Machine-learning estimates for possibly hypothetical materials

ML-DFT-r2SCAN gives RuCa (Cmcm) an ωp,min of 2.02 eV. ML-DFT-r2SCAN gives Ga2MgLi3La2 (P3m1) an ωp,min of 1.70 eV. ML-DFT-r2SCAN predicts that TiPdGe (P-62m) has an ωp,min of 1.14 eV. ML-DFT-r2SCAN gives AlCuIr2Ti2Hf2 (P-4m2) an ωp,min of 2.54 eV. ML-DFT-r2SCAN gives Ba2FIn3 (Imm2) an ωp,min of 1.10 eV. ML-DFT-r2SCAN gives AlCuPd3 (Cmcm) an ωp,min of 5.31 eV. ML-r²SCAN+rVV10 gives Ag2BaSbAs (P4/nmm) an ωp,min of 1.82 eV. ML-DFT-r2SCAN gives Ga2Re2Ca (I4/mmm) an ωp,min of 2.42 eV. ML-DFT-r2SCAN gives PtSmGe (I4_1md) an ωp,min of 3.33 eV. ML-DFT-r2SCAN gives GeTi2NiN (P4/mmm) an ωp,min of 3.05 eV. ML-DFT-r2SCAN predicts that Fe5Mo (Cmmm) has an ωp,min of 3.71 eV. ML-DFT-r2SCAN predicts that Au2NiRuBa6 (R3) has an ωp,min of 1.53 eV. ML-DFT-r2SCAN predicts that Ni2FeCaGe2 (P6_3/mmc) has an ωp,min of 1.70 eV. ML-DFT-r2SCAN gives Ta5Co3Ir9Rh (Cmmm) an ωp,min of 2.19 eV. ML-DFT-r2SCAN gives Pd3Fe2As (P-3m1) an ωp,min of 3.18 eV. ML-DFT-r2SCAN gives SnRu2Ti (P4_2/mmc) an ωp,min of 1.03 eV. ML-r²SCAN+rVV10 predicts that Nb2La4O (I4/mmm) has an ωp,min of 2.85 eV. ML-DFT-r2SCAN gives Bi4Tc3Ti (Pm) an ωp,min of 1.78 eV. ML-DFT-r2SCAN predicts that PtIr2Mg3YLa2 (Amm2) has an ωp,min of 2.42 eV. ML-DFT-r2SCAN predicts that In3Pb5O (P6_3/mcm) has an ωp,min of 3.65 eV. ML-DFT-r2SCAN predicts that Zr9B2N4 (P-3c1) has an ωp,min of 2.26 eV. ML-DFT-r2SCAN predicts that YAuB4 (Pbam) has an ωp,min of 2.91 eV. ML-DFT-r2SCAN gives Ga4Ti8SiN3 (P-3m1) an ωp,min of 1.98 eV. ML-DFT-r2SCAN predicts that La2IrPt3Sb4 (P-4m2) has an ωp,min of 2.65 eV.